Approximate values from a learned model for real and hypothetical materials (not first-principles results).

formula & symmetry & case & method & remark & result \\
\hline
monoclinic indium aluminum fluoride (In$_2$AlF$_6$) & C2/m, #12 & - & ML-r2SCAN & - & formation energy -2.94 eV per atom \\
monoclinic K$_2$SiTe$_3$ & P2$_1$/c, #14 & (110) face & ML-r2SCAN+rVV10 & - & surface energy 0.23 J/m² \\
glassy (Ta$_2$O$_5$)$_{0.527}$(SiO$_2$)$_{0.244}$(TiO$_2$)$_{0.229}$ & - & - & ML-r2SCAN+rVV10 & a learned potential made the glass & Young's modulus 88 GPa \\
amorphous Si93P7 oxynitride with 67% N & - & - & ML-r2SCAN+rVV10 & a learned potential made the glass & Young's modulus 198 GPa \\
diamond (001)/VAu$_2$ interface & - & - & ML-r2SCAN with HSE06 band edges & this method failed a lab check & electron barrier 4.11 eV \\
monoclinic RuPb$_2$ intermetallic & C2/c, #15 & Pb hopping between interstitial positions, path: the easiest & ML-r2SCAN on a learned potential's paths & - & migration barrier 0.28 eV \\
monoclinic Co$_2$Sn$_5$ intermetallic & C2/c, #15 & (20$\bar{1}$) face & ML-r2SCAN & - & work function 4.27 eV \\
cubic CsF (100)/cubic Cu$_3$TaSe$_4$ (110) interface & - & - & ML-r2SCAN+rVV10 with HSE06 band edges & - & valence offset (film less substrate) -2.98 eV \\
orthorhombic barium bismuth selenide (BaBi$_2$Se$_4$) & Pnma, #62 & (100) face & ML-r2SCAN & - & ionization energy 4.74 eV \\
Pn-3m Cu2O(110) on Fd-3m Ge(100) & - & - & ML-r2SCAN+rVV10 with HSE06 band edges & - & valence offset (film less substrate) -1.12 eV \\
tetragonal strontium lanthanum copper nitride (SrLaCuN$_2$) & P4/nmm, #129 & - & ML-r2SCAN & without LO-TO splitting & highest zone-center phonon 582 cm⁻¹ \\
tetragonal SnZn$_2$La intermetallic & P4/mmm, #123 & (111) face & ML-r2SCAN & - & work function 3.40 eV \\
tetragonal erbium neptunium oxide (ErNpO$_4$) & P4/mmm, #123 & (101) face & ML-r2SCAN & 4f levels left out & ionization energy 5.45 eV \\
orthorhombic Ti$_4$Pd$_5$Sc intermetallic & Pmmm, #47 & - & ML-r2SCAN & - & bulk modulus 148 GPa \\
cubic thallium tantalum fluoride (TlTa$_2$F$_{12}$) & Pa$\bar{3}$, #205 & - & ML-r2SCAN+rVV10 and HSE06 & - & static dielectric constant 7.4 \\
monoclinic Ca$_{13}$SbBr$_{20}$Cl$_3$ & C2, #5 & (110) face & an ML model of the study of adsorption in HSE06 (starting from r2SCAN's structures) & - & adsorption energy of OH by HSE06 -0.14 eV \\